Predictions of a model fitted to DFT for possibly hypothetical materials.

At the ML-r2SCAN level, SrInAsO (space group P6_3mc) shows a hole mass of 0.6 mₑ.
According to ML-r2SCAN+rVV10, the tin rhenium oxide SnReO4 (space group P2_1/c) has a hole mass of 1.9 mₑ.
According to ML-r2SCAN+U, Sr2Be2Cu4WO11 (space group Cm) has a hole mass of 4 mₑ.
At the ML-r2SCAN+rVV10 level, C14H14LaN6O3S2 (space group C2/c) shows a hole mass of 11 mₑ.
At the ML-r2SCAN+rVV10 level, C8H12ZnV2O4S (space group Pmc2_1) shows a hole mass of 7 mₑ.
According to ML-r2SCAN+rVV10, Sr4Zr2P2C4O11 (space group Cmce) has a hole mass of 1.4 mₑ.
At the ML-r2SCAN+rVV10 level, Si6B3H11 (space group P1) shows a hole mass of 1.7 mₑ.
At the ML-r2SCAN level, Na21Mg7As2H28Ir (space group P-1) shows a hole mass of 7 mₑ.
At the ML-r2SCAN+U level, Ba3GaFeHgO9 (space group P1) shows a hole mass of 5 mₑ.
According to ML-r2SCAN, La2O2(CO3) (space group Cmcm) has a hole mass of 2.0 mₑ.
At the ML-r2SCAN level, As4ON6 (space group Pnnm) shows a hole mass of 2.1 mₑ.
According to ML-r2SCAN+U, AgVO(BiO4) (space group C2/c) has a hole mass of 4 mₑ.
At the ML-r2SCAN+rVV10 level, the potassium rubidium thallium hydride K3RbTl2H6 (space group P-3m1) shows a hole mass of 0.7 mₑ.
According to ML-r2SCAN, SrLaSc2PdIO11 (space group P-1) has a hole mass of 5 mₑ.
According to ML-r2SCAN+rVV10, CsRb7Np8Ag7HgCl48 (space group P-1) has a hole mass of 12 mₑ.
According to ML-r2SCAN+rVV10, Sr2SnSbP (space group P2_1/m) has a hole mass of 0.5 mₑ.
According to ML-r2SCAN+rVV10, HgCd2Te2S (space group Imm2) has a hole mass of 0.5 mₑ.
According to ML-r2SCAN+U, the potassium thallium vanadium fluoride K2TlVF8 (space group Cmmm) has a hole mass of 19 mₑ.
At the ML model of a calculation of effective masses (r2SCAN on HSE06+D3's structure, without spin-orbit coupling) level, Na4MgSi2Se6 (space group C2) shows a ⟨mh*⟩ of 2.2 mₑ.
At the ML-r2SCAN+rVV10 level, GaGeAsTe (space group R3m) shows a hole mass of 0.26 mₑ.
According to ML-r2SCAN, Ca10As6O25 (space group P-6) has a hole mass of 19 mₑ.
According to ML-r2SCAN, the yttrium thallium technetium fluoride YTl7Tc7F45 (space group R-3m) has a hole mass of 31 mₑ.
At the ML-r2SCAN+rVV10 level, SrIr2As2 (space group P3221) shows a hole mass of 0.7 mₑ.
According to ML-r2SCAN, the potassium scandium niobium oxide K3ScNb2O8 (space group P-3m1) has a hole mass of 4 mₑ.
At the ML-r2SCAN+rVV10 level, Na2ScSbTe4 (space group P2/m) shows a hole mass of 0.5 mₑ.
At the ML-r2SCAN+U level, Co2GeO5 (space group C2/c) shows a hole mass of 4 mₑ.
At the ML-r2SCAN+rVV10 level, the lithium indium hafnium bromide LiInHfBr6 (space group P-31c) shows a hole mass of 0.6 mₑ.
At the ML-r2SCAN+rVV10 level, RbCaSbBr6 (space group P312) shows a hole mass of 10 mₑ.
According to ML-r2SCAN, the neodymium cobalt gallium sulfide Nd3CoGaS7 (space group P6_3) has a hole mass of 4 mₑ.
According to ML-r2SCAN, the sodium lanthanum neptunium oxide Na2LaNpO6 (space group P-43n) has a hole mass of 2.8 mₑ.
According to ML-r2SCAN+rVV10, Cs5K7Mg3Br3Cl15 (space group P2/m) has a hole mass of 7 mₑ.
At the ML-r2SCAN+rVV10 level, the magnesium calcium mercury phosphide MgCaHgP2 (space group Pm) shows a hole mass of 0.4 mₑ.